Estimates, from a fitted model

Columns: ML-estimated lattice constant a [Å]; ML-estimated enthalpy of formation [eV per atom]
Cs2CuBr0.7Cl3.3 [I4/mmm] 6.19 -1.66
Na1.14Al4.74Zn1.83Te0.75Ir0.48O12 [P6_3/m] 9.9 -2.62
calcium nitride chloride [R-3m] 3.63 -1.81
RbAgCl3 [I4/mcm] 7.7 -1.25
CeInSe2O [P4/nmm] 4.20 -1.98
MgFeAs [P4/nmm] 3.84 -0.41
Rb5Pb19 [I4/m] 9.4 -0.18
LiOC [P6_3/mmc] 4.50 -1.34
TmAl4 [P4/mbm] 7.3 -0.32
CaSb2Ir [P4/nmm] 5.12 -0.69
H8PbS6 [R-3] 10.4 -0.23
Rh0.9Ni0.1GaCr4S8 [F-43m] 10.1 -0.86
Ta0.85Nb0.15C [Fm-3m] 4.56 -0.74
Ag3CaRu2O8 [P-3m1] 6.4 -1.09
MgH0.99Cl0.01F [P4_2/mnm] 4.28 -2.15
Pd0.995Hg0.005As2 [Pa-3] 6.09 -0.38